Learned estimates of DFT results for possibly hypothetical materials (not calculations):

formula; space group; case; method; E_vac − E_CBM [eV]
rhombohedral CaSb10O10Se6; #146; (0001) slab, from the bulk band edges; ML-HSE06; 3.62
Ge4TeS3; Pm; (001) surface, from the bulk band edges; ML-r2SCAN+rVV10; 4.10
monoclinic ZnKSbS3; #15; (100) slab, from the bulk band edges; ML-HSE06; 2.56
trigonal TaZrInO6; #163; (0001) slab, from the bulk band edges; ML-r2SCAN+U; 3.68